ML-DFT-r2SCAN gives WP2O6 (space group Pmna, No. 53) an electronic dielectric constant of 3.27.

ML-DFT-r2SCAN predicts that amorphous SiO2/HfO2 with an oxide layer of 75% Sc and 25% Li (remark: a learned potential made the glass; this method failed a lab check; the HfO2 is largely crystalline) has a threshold voltage shift of -0.406 V.

ML-DFT-r2SCAN gives Sr2MgIn4Ga3 (space group P-4m2) an incompressibility of 46.7 GPa.

ML-r2SCAN+rVV10 gives the Ir(111)–MnP-type NiGe(210) interface (remark: this method failed a lab check) a work of separation W_sep of 3.25 J m⁻².

ML-r2SCAN+rVV10 with HSE06 band edges gives Amm2 BaTiO3(100) covered by P-3m1 Er2O2Se(0001) (remark: 4f levels left out) a valence band offset E_v(Er2O2Se) − E_v(BaTiO3) of 2.19 eV.

ML-r2SCAN+rVV10 with HSE06 band edges predicts that Pm-3m HfRu(110) deposited on F-43m ZnTe(110) (remark: this method failed a lab check) has a Schottky barrier Φ_n of 0.64 eV.

ML-HSE06+D3 predicts that AgCuCdGeSe4 (space group I-4, No. 82) has a predicted energy band gap of 0.90 eV.

ML-r2SCAN+rVV10 gives P6_3/mmc Nb4AlC3(0001) covered by Fm-3m NaCl(100) (remark: this method failed a lab check) a work of separation W_sep of 0.81 J m⁻².

an ML model of a learned potential gives melt-quenched amorphous Al19.8Ge19.8O42.9N17.5 a mass density of 3.54 g/cm³.

ML-DFT-HSE06 predicts that niobium-site chromium (CrNb) in Cu3NbTe4 (space group P-43m, No. 215) (remark: further charges may be stable) has a (+/0) level relative to the valence band maximum of 0.01 eV.

ML-r2SCAN+rVV10 with HSE06 band edges predicts that Fm-3m Ba2MgWO6(110) on P42/mnm TiO2(110) has a valence band offset E_v(Ba2MgWO6) − E_v(TiO2) of -0.27 eV.

ML-DFT-r2SCAN gives the (3 1 -2) face of Tb4N2S3 (space group C2/m, No. 12) (from the bulk band edges) (remark: 4f levels left out) an IP of 4.74 eV.